A fitted model's guesses (not first-principles results).

When Hf2SiNi6Ru2 (P4/mmm) is calculated with ML-r2SCAN, the small-sphere absorption in water over the 400–700 nm range is 10.5 μm²/μm³.
When LaRh2Mg (P4/mmm) is calculated with ML-r2SCAN, the small-sphere absorption in water over the 400–700 nm range is 15.0 μm²/μm³.
We ran ML-r2SCAN on V4CoPd5 (P4/mmm) and found that its small-sphere absorption in water over the 400–700 nm range is 11.5 μm²/μm³.
When orthorhombic Pt3Hf3N (Cmcm, No. 63) is calculated with ML-r2SCAN, the small-sphere absorption in water over the 400–700 nm range is 15.2 μm²/μm³.
When tetragonal La2ZnSc (I-4m2, No. 119) is calculated with ML-r2SCAN, the small-sphere absorption in water over the 400–700 nm range is 16.6 μm²/μm³.
We ran ML-r2SCAN on Mg2FePdC (P4/mmm) and found that its small-sphere absorption in water over the 400–700 nm range is 18.8 μm²/μm³.
When tetragonal AuTa2 (P42/mnm, No. 136) is calculated with ML-r2SCAN, the small-sphere absorption in water over the 400–700 nm range is 11.3 μm²/μm³.
When ScZr2VS (P4/mmm) is calculated with ML-r2SCAN, the small-sphere absorption in water over the 400–700 nm range is 14.1 μm²/μm³.
We ran ML-r2SCAN on orthorhombic Mg2ZnSr2 (Amm2, No. 38) and found that its small-sphere absorption in water over the 400–700 nm range is 33.9 μm²/μm³.
When tetragonal Pd6ScSb (P4/mmm, No. 123) is calculated with ML-r2SCAN, the small-sphere absorption in water over the 400–700 nm range is 11.5 μm²/μm³.
We ran ML-r2SCAN on hexagonal RuHf6As2 (P-62m, No. 189) and found that its small-sphere absorption in water over the 400–700 nm range is 14.0 μm²/μm³.
When monoclinic La6P5S (C2/m, No. 12) is calculated with ML-r2SCAN, the small-sphere absorption in water over the 400–700 nm range is 10.5 μm²/μm³.
We ran ML-r2SCAN on Sr2Cu3PtSb4 (P-4m2) and found that its small-sphere absorption in water over the 400–700 nm range is 18.0 μm²/μm³.
We ran ML-r2SCAN on tetragonal InNi2Zr2 (P4/mmm, No. 123) and found that its small-sphere absorption in water over the 400–700 nm range is 12.8 μm²/μm³.
We ran ML-r2SCAN on tetragonal Hf2Si (I4/mmm, No. 139) and found that its small-sphere absorption in water over the 400–700 nm range is 14.0 μm²/μm³.
When Sr7Nb6O21 (R-3) is calculated with ML-r2SCAN, the small-sphere absorption in water over the 400–700 nm range is 1.51 μm²/μm³.
We ran ML-r2SCAN on cubic ZnCuRuMg (F-43m, No. 216) and found that its small-sphere absorption in water over the 400–700 nm range is 19.9 μm²/μm³.
When tetragonal WTiB2 (I41md, No. 109) is calculated with ML-r2SCAN, the small-sphere absorption in water over the 400–700 nm range is 12.7 μm²/μm³.
When Ce3Al19Ga4Ni15Rh2 (P21/c) is calculated with ML-r2SCAN, the small-sphere absorption in water over the 400–700 nm range is 16.6 μm²/μm³.
When tetragonal CuZrTiPd (P4mm, No. 99) is calculated with ML-r2SCAN, the small-sphere absorption in water over the 400–700 nm range is 13.5 μm²/μm³.
We ran ML-r2SCAN on tetragonal SnAg3Zn4La2 (P-4m2, No. 115) and found that its small-sphere absorption in water over the 400–700 nm range is 22.9 μm²/μm³.
When tetragonal ZnSc5Te4 (I4/m, No. 87) is calculated with ML-r²SCAN+rVV10, the small-sphere absorption in water over the 400–700 nm range is 17.5 μm²/μm³.
When InCu2Ni2Ge (C2/m) is calculated with ML-r2SCAN, the small-sphere absorption in water over the 400–700 nm range is 19.1 μm²/μm³.
We ran ML-r²SCAN+rVV10 on rhombohedral IrGa2Si (R3m, No. 160) and found that its small-sphere absorption in water over the 400–700 nm range is 15.3 μm²/μm³.
We ran ML-r2SCAN on trigonal Ge2Ga3 (P-3m1, No. 164) and found that its small-sphere absorption in water over the 400–700 nm range is 7.99 μm²/μm³.
When orthorhombic PtLaSb3 (Pbcm, No. 57) is calculated with ML-r2SCAN, the small-sphere absorption in water over the 400–700 nm range is 14.0 μm²/μm³.
We ran ML-r2SCAN on SrPd4In2Al (R-3m) and found that its small-sphere absorption in water over the 400–700 nm range is 34.4 μm²/μm³.
We ran ML-r2SCAN on cubic Cu17LaCa2 (Pa-3, No. 205) and found that its small-sphere absorption in water over the 400–700 nm range is 21.9 μm²/μm³.
We ran ML-r²SCAN+rVV10 on tetragonal BiAu2CaSb (P4/nmm, No. 129) and found that its small-sphere absorption in water over the 400–700 nm range is 13.4 μm²/μm³.
When rhombohedral Sn4NbSc2Y (R-3m, No. 166) is calculated with ML-r2SCAN, the small-sphere absorption in water over the 400–700 nm range is 13.4 μm²/μm³.
We ran ML-r2SCAN on trigonal Zn6Pd2Ir (P-3m1, No. 164) and found that its small-sphere absorption in water over the 400–700 nm range is 20.3 μm²/μm³.
We ran ML-r²SCAN+rVV10 on Ca7Al7Te5Ir8Au7 (R3m) and found that its small-sphere absorption in water over the 400–700 nm range is 16.9 μm²/μm³.